non-crystalline Si0.65Nb0.27Y0.04Hf0.04O2.115 was studied in ML-r2SCAN+rVV10 (remark: a learned potential made the glass), where its formation energy equals -2.99 eV/atom.